Approximate values from a learned model for materials that may not exist (not first-principles results):

When NS2 in P1, No. 1 is calculated with ML-r²SCAN and r²SCAN+rVV10, the electronic permittivity is 4.05.
When BLaPbSe3 in Cmcm, No. 63 is calculated with ML-r²SCAN and r²SCAN+rVV10, the electronic permittivity is 8.6.